Estimated by a model fitted to DFT

ML-estimated r2SCAN run on BeO in P6₃mc, interstitial Mo diffusion, wurtzite, charge state +2 finished: migration barrier = 2.01 eV
ML-estimated HSE06 run on Al₅O₁₂Y₃ in Ia-3d, interstitial Hf diffusion, garnet, charge state +2 finished: migration barrier = 1.4 eV
surrogate r2SCAN run on TaC in Fm-3m, Sn migration by the vacancy mechanism, rock-salt, on C's site, paired with a vacancy of C finished: migration barrier = 4.29 eV
ML-estimated r2SCAN run on GaN in P6₃mc, migration of the I_N–Vac_N pair, wurtzite, charge state +3 finished: migration barrier = 4.07 eV
ML-r2SCAN run on BAs in F-43m, Zr migration by the interstitial mechanism, zinc-blende, charge +1 finished: migration barrier = 2.78 eV
ML-r2SCAN run on SiGe in F-43m, Ru migration by the interstitial mechanism, ordered zinc-blende, charge +1 finished: migration barrier = 0.9 eV
ML-r2SCAN run on C in Fd-3m, interstitial Cr diffusion, diamond-cubic, charge state +2 finished: migration barrier = 2.33 eV
ML-predicted HSE06 run on Ga2O3 in C2/m, Ta migration by the interstitial mechanism, β-phase, charge +2 finished: migration barrier = 1.18 eV
ML-predicted r2SCAN run on O₃Sc₂ in Ia-3, interstitial vanadium diffusion, bixbyite, charge state +2 finished: migration barrier = 2.31 eV
ML-estimated r2SCAN run on GeO₂ in P3₁21, interstitial vanadium diffusion, α-quartz, charge state +3 finished: migration barrier = 0.9 eV
ML-predicted r2SCAN run on InP in F-43m, W migration by the interstitial mechanism, zinc-blende, charge +4 finished: migration barrier = 1.9 eV
surrogate r2SCAN run on O₂Si in P3₂21, interstitial C diffusion, α-quartz, charge state +2 finished: migration barrier = 1.76 eV
surrogate HSE06 run on O₂Zr in P2₁/c, interstitial I diffusion, monoclinic, charge state -1 finished: migration barrier = 1.66 eV
surrogate r2SCAN run on CdTe in F-43m, migration of the Be_Cd–Vac_Cd pair, zinc-blende, charge state -2 finished: migration barrier = 1.57 eV
estimated HSE06 run on O₂Ti in I4₁/amd, migration of the Ni_Ti–Vac_Ti pair, anatase, charge state +2 finished: migration barrier = 2.39 eV
estimated HSE06 run on SeZn in F-43m, interstitial P diffusion, zinc-blende, charge state -1 finished: migration barrier = 0.91 eV
surrogate r2SCAN run on AlN in P6₃mc, interstitial Sb diffusion, wurtzite, charge state +1 finished: migration barrier = 1.6 eV
estimated HSE06 run on CaF2 in Fm-3m, Hf migration by the interstitial mechanism, fluorite-type, charge +4 finished: migration barrier = 2.93 eV
ML-predicted HSE06 run on CSi in F-43m, migration of the F_C–Vac_C pair, 3C, charge state +1 finished: migration barrier = 4.04 eV
ML-r2SCAN run on N₂OSi₂ in Cmc2₁, interstitial In diffusion, orthorhombic, charge state +3 finished: migration barrier = 1 eV
ML-estimated r2SCAN run on SZn in F-43m, interstitial W diffusion, zinc-blende, charge state +1 finished: migration barrier = 1.02 eV
estimated r2SCAN run on YF3 in Pnma, Pt migration by the interstitial mechanism, orthorhombic, charge 0 finished: migration barrier = 1.19 eV
ML-predicted r2SCAN run on HfO2 in Pca21, Pd migration by the interstitial mechanism, polar orthorhombic, charge +2 finished: migration barrier = 2.28 eV
estimated r2SCAN run on CoSi₂ in Fm-3m, migration of the Cr_Co–Vac_Co pair, fluorite-type finished: migration barrier = 2.57 eV